Estimated by a model fitted to DFT

| Formula | Space group | Case | Functional | Remark | Result |
|---|---|---|---|---|---|
| 4H-SiC | P63mc | Ba on C's site next to Ge on C's site | estimated HSE06 | - | binding energy (positive if they attract) (Ba_C(-2) + Ge_C(0) → Ba_C–Ge_C(-2)) -0.06 eV |
| A-La2O3 | - | Ge_La-Mg_La pair | surrogate HSE06 | shallow levels aren't counted | ε(0/-2) − E_V 3.52 eV |
| wurtzite AlN | - | substitutional Ag on the Al sublattice paired with a Zr_Al substitution | ML-estimated HSE06 | - | binding energy (positive if they attract) (Fermi level at the conduction band's bottom) 0.03 eV |
| diamond cubic Si | Fd-3m | vacancy of Si next to interstitial Cr | ML-HSE06 | - | binding energy (positive if they attract) (Fermi level at the valence band's top) 1.76 eV |
| HfZrO4 | Pc | complex of Ba in place of one Hf atom and Lu at a Hf site, an ordered alloy | ML-predicted HSE06 | - | binding energy for E_F pinned at mid-gap -0.26 eV |
| BAs | F-43m | Zr interstitial, q = +4, zinc-blende | ML-predicted HSE06 | - | migration barrier 2.85 eV |
| rutile SnO2 | P42/mnm | Sc on Sn's site next to Te on O's site | surrogate HSE06 | - | charge-conserving binding energy for Sc_Sn(-1) + Te_O(+1) → Sc_Sn–Te_O(0) 1.11 eV |
| HfO2 | Pca21 | Si_Hf-C_i complex | estimated HSE06 | shallow levels aren't counted | ε(+4/+2) − E_V 2.88 eV |